Estimated by a model fitted to DFT

1. P63/mmc Ta3AlC2(0001) on R-3m Sr3V2O8(0001): surrogate r2SCAN+rVV10 (remark: this method failed a lab check: work of separation) work of separation 0.94 J/m²
2. orthorhombic ZrGe$_{2}$(010)/orthorhombic Bi$_{2}$GeO$_{5}$(100): surrogate r2SCAN+rVV10 (remark: this method failed a lab check: work of separation) work of separation 2.7 J/m²
3. hexagonal MnAs(10$\bar{1}$0)/CdSb-type ZnAs(010): surrogate r2SCAN+rVV10 (remark: this method failed a lab check: work of separation) work of separation 1.11 J/m²
4. hexagonal Co(0001)/γ′-Cu$_{3}$Al(001): surrogate r2SCAN+rVV10 work of separation 3.77 J/m²
5. Fd-3m Bi2Ir2O7(110) on Fm-3m GeTe(110): surrogate r2SCAN+rVV10 (remark: this method failed a lab check: work of separation) work of separation 1.49 J/m²
6. hexagonal Ti(10$\bar{1}$1)/α-CdP$_{2}$(100): surrogate r2SCAN+rVV10 (remark: this method failed a lab check: work of separation) work of separation 2.54 J/m²
7. monoclinic Ni$_{3}$Sn$_{4}$(001)/monoclinic Al$_{2}$O$_{3}$(100): surrogate r2SCAN+rVV10 (remark: this method failed a lab check: work of separation) work of separation 0.51 J/m²
8. hexagonal La(0001)/hexagonal NbN(10$\bar{1}$2): surrogate r2SCAN+rVV10 work of separation 3.34 J/m²
9. tetragonal MnF$_{2}$(100)/rock-salt HoN(100): surrogate r2SCAN+rVV10 work of separation 0.82 J/m²
10. P-3m1 BaMg2Sb2(0001) on F-43m BeTe(111)B: surrogate r2SCAN+rVV10 work of separation 0.91 J/m²
11. fcc Ni(111)/tetragonal BaTiO$_{3}$(100): surrogate r2SCAN+rVV10 (remark: this method failed a lab check: work of separation) work of separation 1.56 J/m²
12. tetragonal Ta$_{2}$Ni(110)/rock-salt PaN(100): surrogate r2SCAN+rVV10 work of separation 3.46 J/m²